{"formula": "Si/AlxGa1−xAs (x = 0.875) heterojunction on Si0.75Ge0.25(001)", "xc": "ML-HSE06 + SOC", "remark": "this method failed a lab check", "hole barrier from the first layer into the second [eV]": 0.07}
{"formula": "CdS1−xSex (x = 0.375)/CdS0.25Se0.625Te0.125 heterojunction on CdSe0.75Te0.25(110)", "xc": "ML-HSE06 + SOC", "remark": "this method failed a lab check", "hole barrier from the first layer into the second [eV]": -0.27}
{"formula": "CdS1−xSex (x = 0.8125)/AlxGa1−xSb (x = 0.8125) heterojunction on GaAs(110)", "xc": "ML-HSE06 + SOC", "remark": "this method failed a lab check", "hole barrier from the first layer into the second [eV]": -1.53}
{"formula": "Zn0.375Cd0.625Se/MgS0.625Te0.375 on Zn0.125Cd0.875Se(001)", "xc": "ML-HSE06 + SOC", "remark": "this method failed a lab check", "hole barrier from the first layer into the second [eV]": 0.08}
{"formula": "ZnxCd1−xTe (x = 0.625)/ZnxMg1−xTe (x = 0.75) heterojunction on CdSe(001)", "xc": "ML-HSE06 + SOC", "remark": "this method failed a lab check", "hole barrier from the first layer into the second [eV]": 0.24}
{"formula": "In0.8125Ga0.1875As0.875Sb0.125/GaSb heterojunction on InSb(110)", "xc": "ML-HSE06 + SOC", "remark": "this method failed a lab check", "hole barrier from the first layer into the second [eV]": -0.29}
{"formula": "Ge/In0.9375Ga0.0625As0.8125Sb0.1875 heterojunction on Si0.25Ge0.75(110)", "xc": "ML-HSE06 + SOC", "remark": "this method failed a lab check", "hole barrier from the first layer into the second [eV]": -0.11}
{"formula": "GaAs/AlAs1−xSbx (x = 0.1875) heterojunction on In0.875Ga0.125P(110)", "xc": "ML-HSE06 + SOC", "remark": "this method failed a lab check", "hole barrier from the first layer into the second [eV]": 0.35}
{"formula": "ZnSe/GaAs1−xPx (x = 0.3125) heterojunction on In0.125Al0.875As(001)", "xc": "ML-HSE06 + SOC", "remark": "this method failed a lab check", "hole barrier from the first layer into the second [eV]": -0.84}
{"formula": "In0.0625Ga0.9375As/InAs0.3125P0.6875 on InAs0.6875P0.3125(110)", "xc": "ML-HSE06 + SOC", "remark": "this method failed a lab check", "hole barrier from the first layer into the second [eV]": 0.45}
{"formula": "Si1−xGex (x = 0.28125)/AlAs1−xPx (x = 0.875) heterojunction on In0.0625Al0.9375As0.5P0.5(001)", "xc": "ML-HSE06 + SOC", "remark": "this method failed a lab check", "hole barrier from the first layer into the second [eV]": 0.92}
{"formula": "InxAl1−xP (x = 0.875)/AlAs1−xSbx (x = 0.75) heterojunction on AlAs0.625Sb0.375(110)", "xc": "ML-HSE06 + SOC", "remark": "this method failed a lab check", "hole barrier from the first layer into the second [eV]": -0.82}
{"formula": "InAs/InAs0.8125P0.1875 on InP(001)", "xc": "ML-HSE06 + SOC", "remark": "this method failed a lab check", "hole barrier from the first layer into the second [eV]": 0.10}
{"formula": "MgSe/In0.5Al0.3125Ga0.1875As0.125P0.875 heterojunction on GaAs(001)", "xc": "ML-HSE06 + SOC", "remark": "this method failed a lab check", "hole barrier from the first layer into the second [eV]": -1.26}
{"formula": "In0.125Ga0.875As0.5625P0.4375/In0.0625Al0.4375Ga0.5As on In0.375Ga0.625As(001)", "xc": "ML-HSE06 + SOC", "remark": "this method failed a lab check", "hole barrier from the first layer into the second [eV]": 0.14}
{"formula": "In0.875Ga0.125As0.3125P0.6875/InxGa1−xAs (x = 0.125) heterojunction on InP(001)", "xc": "ML-HSE06 + SOC", "remark": "this method failed a lab check", "hole barrier from the first layer into the second [eV]": -0.39}
{"formula": "InAs1−xPx (x = 0.6875)/In0.25Ga0.75As0.75Sb0.25 heterojunction on GaP0.3125Sb0.6875(001)", "xc": "ML-HSE06 + SOC", "remark": "this method failed a lab check", "hole barrier from the first layer into the second [eV]": -0.50}
{"formula": "ZnS1−xSex (x = 0.5625)/AlAs1−xSbx (x = 0.8125) heterojunction on InP(001)", "xc": "ML-HSE06 + SOC", "remark": "this method failed a lab check", "hole barrier from the first layer into the second [eV]": -1.27}
{"formula": "In0.625Al0.25Ga0.125As0.3125P0.6875/AlAs on GaAs(001)", "xc": "ML-HSE06 + SOC", "remark": "this method failed a lab check", "hole barrier from the first layer into the second [eV]": 0.22}
{"formula": "ZnxCd1−xSe (x = 0.25)/InxAl1−xP (x = 0.6875) heterojunction on Zn0.375Cd0.625Se(001)", "xc": "ML-HSE06 + SOC", "remark": "this method failed a lab check", "hole barrier from the first layer into the second [eV]": -0.31}
{"formula": "InxGa1−xAs (x = 0.9375)/In0.375Al0.5Ga0.125As heterojunction on InP(001)", "xc": "ML-HSE06 + SOC", "remark": "this method failed a lab check", "hole barrier from the first layer into the second [eV]": 0.35}
{"formula": "AlP/InxGa1−xAs (x = 0.75) heterojunction on InAs0.4375P0.5625(110)", "xc": "ML-HSE06 + SOC", "remark": "this method failed a lab check", "hole barrier from the first layer into the second [eV]": -0.58}
{"formula": "In0.5625Ga0.4375As/In0.625Ga0.375As0.8125Sb0.1875 on InP(001)", "xc": "ML-HSE06 + SOC", "remark": "this method failed a lab check", "hole barrier from the first layer into the second [eV]": -0.28}
{"formula": "Si0.75Ge0.15625Sn0.09375/Ge on Si0.875Ge0.125(001)", "xc": "ML-HSE06 + SOC", "remark": "this method failed a lab check", "hole barrier from the first layer into the second [eV]": -0.52}
{"formula": "Si1−xGex (x = 0.96875)/Si1−xGex (x = 0.625) heterojunction on Si(110)", "xc": "ML-HSE06 + SOC", "remark": "this method failed a lab check", "hole barrier from the first layer into the second [eV]": 0.38}
{"formula": "GaAs/AlxGa1−xAs (x = 0.5625) heterojunction on GaP(110)", "xc": "ML-HSE06 + SOC", "remark": "this method failed a lab check", "hole barrier from the first layer into the second [eV]": 0.34}
{"formula": "GaAs1−xSbx (x = 0.875)/In0.375Al0.625As0.25Sb0.75 heterojunction on GaSb(001)", "xc": "ML-HSE06 + SOC", "remark": "this method failed a lab check", "hole barrier from the first layer into the second [eV]": 0.31}
{"formula": "ZnS0.3125Te0.6875/GaAs0.25Sb0.75 on AlAs0.125P0.875(001)", "xc": "ML-HSE06 + SOC", "remark": "this method failed a lab check", "hole barrier from the first layer into the second [eV]": -0.98}
{"formula": "InxAl1−xP (x = 0.125)/In0.25Al0.5Ga0.25P heterojunction on GaAs(110)", "xc": "ML-HSE06 + SOC", "remark": "this method failed a lab check", "hole barrier from the first layer into the second [eV]": -0.16}
{"formula": "In0.125Ga0.875As0.4375N0.5625/GaSb heterojunction on InP(001)", "xc": "ML-HSE06 + SOC", "remark": "this method failed a lab check", "hole barrier from the first layer into the second [eV]": -0.88}
{"formula": "In0.8125Al0.125Ga0.0625As/In0.25Al0.75As0.3125Sb0.6875 heterojunction on GaSb(001)", "xc": "ML-HSE06 + SOC", "remark": "this method failed a lab check", "hole barrier from the first layer into the second [eV]": -0.17}
{"formula": "AlSb/In0.3125Al0.6875As0.5625Sb0.4375 on GaSb(001)", "xc": "ML-HSE06 + SOC", "remark": "this method failed a lab check", "hole barrier from the first layer into the second [eV]": 0.12}